Predictions of a model fitted to DFT for real and hypothetical materials:

According to ML-r2SCAN+rVV10, trigonal ordered Si0.5Ge0.5Ni3Sb5 [P31m, No. 157] has a predicted band gap in the presence of spin-orbit coupling of 0.00 eV.
According to ML-DFT-r2SCAN, orthorhombic RuMg4La [Pmma, No. 51] has a cohesive energy (E_coh) of 2.97 eV per atom.
At the ML-r2SCAN+rVV10 level, tetragonal MgSrSb2 [I4/mmm, No. 139] shows a real part of the dielectric function at 633 nm of 5.0.
According to ML-r2SCAN+rVV10, rhombohedral InZn3PSe3 [R3m, No. 160] has a band gap pressure coefficient of 62 meV/GPa.
At the ML-DFT-r2SCAN level, orthorhombic In5Ac3As4S6 [Pmm2, No. 25] shows a polaron mass for electrons of 0.181 m_0.
At the ML-DFT-r2SCAN level, hexagonal Ag3Ni2Sc2 [P6_3/mmc, No. 194] shows an elastic modulus (E) of 98 GPa.
According to ML-r2SCAN+rVV10, monoclinic RaCaSr2S4 [P2/m, No. 10] has a predicted slope of Eg versus the natural logarithm of volume of 2.23 eV.
According to ML-r2SCAN+rVV10, the Ti2N(101)–Rh(001) interface (remark: this method failed a lab check) has a contact angle of 60 deg.
At the ML-DFT-r2SCAN level, a (103) slab of tetragonal Tl2O2Se [I4/mmm, No. 139] shows a predicted Eg,surf of 0.29 eV.
At the ML-DFT-r2SCAN level, orthorhombic Cu4ScHf [Cmmm, No. 65] shows a bulk modulus divided by modulus of rigidity of 2.66.
According to ML-DFT-r2SCAN, PrAlPb [P312] has a dip position in the reflection spectrum of 522 nm.
At the ML-r2SCAN+rVV10 level, the tetragonal zirconia-structured HfO2(001)–Pt3Sn(111) interface (remark: this method failed a lab check) shows a work of adhesion (lesser of the work of separation and twice the metal surface energy) of 0.84 J/m^2.
According to ML-r2SCAN+rVV10 shifted to the HSE06 gap, triclinic Si16H18CuO10 [P-1, No. 2] has a V-number of 18.4.
At the ML-HSE06 + SOC level, the junction between In0.3125Ga0.6875As0.75Sb0.25 and In0.4375Al0.5Ga0.0625As0.75Sb0.25 grown on GaSb(001) shows a predicted bandgap of In0.3125Ga0.6875As0.75Sb0.25 of 0.205 eV.
According to ML-DFT-r2SCAN, cubic InY4Pd [F-43m, No. 216] has a light transmittance τv of a 10 nm layer of 24.2 %.
At the ML-DFT-r2SCAN level, tetragonal Al2TaTiSi2 [P4/mmm, No. 123] shows a volume per atom of 15.2 A^3/atom.